Estimates, from a fitted model

Each compound, then its ML-estimated energy of formation [eV/atom]
LiNbCl6 is -1.59
Cl3In [C2/m] is -1.41
EuCoO2.862S0.12 is -2.45
FeKO8Se2 [C2/m] is -1.21
CsEu2HMn4O11 is -2.35
Ag2O4Te is -0.75
Cu0.16Ni2.84O4 is -1.09
CeO4Se is -2.32
Cl16V7 is -1.62
Bi3Sm [Pm-3m] is -0.60
Ca6FGe2N is -1.34
H2O11Ti3Zn4 is -2.35
Mg2O3 [Pbca] is -2.46
AlS is -1.22
Mn2N is -0.38
BrHoO is -3.29
Ca3Te2Br2 is -2.02
Ni3P4 is -0.43
Ca2Si3HgO9 is -2.92
SeTe5 is -0.04
NiTe13 is -0.01
BaLiN [Pnma] is -0.57
Co0.79Zn0.21O is -1.37
CMo is -0.19